Learned estimates of DFT results for known or invented materials:

Q: What does ML-r2SCAN+rVV10 give for monoclinic La₂SiO₅(100)/tetragonal CuInS₂(110)?
A: The interfacial dipole is -2.08 eV.

Q: What does ML-r2SCAN give for orthorhombic Cu₂ZnF₆ (space group Pnnm, orthorhombic)?
A: The phonon band center is 263 cm-1.